Estimates, from a fitted model

Columns: ML-estimated forbidden gap [electronvolts]; ML-estimated shear modulus [GPa]; ML-estimated bulk modulus [GPa]; ML-estimated Debye temperature [K]
RbSbSeS | 1.7 9.1 17.7 150
LaCuSSe | 2.0 34.9 68 273
N0.95O0.05 | 6.4 1.98 3.94 119
Bi0.05As0.95RuS | 1.0 104 146 475
MnSm2O4 (space group I4/mmm, No. 139) | 3.0 62 142 394
BaSe0.8Te0.2 | 3.3 22.1 38.7 195
KPb2Br5 (space group I4/mcm) | 3.5 8.2 15.8 124
Cd0.3Hg0.7TeSb0.01 | 0.25 14.3 41.7 141
Rb4(ZrTe5)3 | 0.9 12.7 23.5 161
Fe2SbAsSe5 | 0.66 17.6 34.6 198
Cs2GeBaS4 | 3.7 9.8 23.1 164
CdKAs (space group P6_3/mmc, No. 194) | 0.49 19.1 30.8 214
Gd3.75Sc0.25S6 | 2.3 37.8 83 289
Lu0.66Ho0.34VO4 | 3.7 54 140 409
CaScLuBaO5 (space group P4mm, No. 99) | 4.9 64 114 412
Li0.94Na0.06Br | 7.3 15.6 25.8 255
As4GaK4LiMn2 | 1.0 16.5 28.7 227
MnLiB3P4 | 1.4 67 89 578
MgAlAsO (space group P4/nmm, No. 129) | 2.3 48.6 88 432
BiSnCsS4 (space group P2_1/c, No. 14) | 1.8 12.0 19.9 170
Al0.9Ga0.1As0.8Sb0.2 | 1.8 39.2 70 356
Be3Al2Si5.52Ge0.48O18 | 8.5 76 178 788
Sn0.94Mn0.06O2 | 3.6 100 213 547
KSm0.96Tm0.04S2 | 3.6 27.9 44.6 284
Na4SrB2O6 | 5.1 28.4 59 435
AgZn2Cs2I7 | 3.7 5.8 11.5 103
MoIn2Li4O8 | 3.3 54 98 455
Ga0.2Sb1.8Te0.15 | 0.34 20.8 39.5 195
LuClO4 | 6.6 22.1 54 278
Y2Al4Te9 | 1.3 17.2 31.6 195
TiS0.8Se1.2 | 0.32 24.3 41.1 257
ZrAu1.6O2.4 | 2.5 42.1 144 263